Machine-learning estimates, not calculations

HfO2, interstitial Br in the +3 charge state, polar orthorhombic
functional: ML-HSE06
migration barrier: 1.7 eV

SiC (P63mc), In_Si–V_Si pair with charge +1, 4H
functional: ML-predicted HSE06
energy barrier for diffusion (excluding formation): 7 eV

monoclinic ZrO2, Sr on Zr's site next to interstitial Na
functional: ML-estimated HSE06
E_B (neutral): 4.05 eV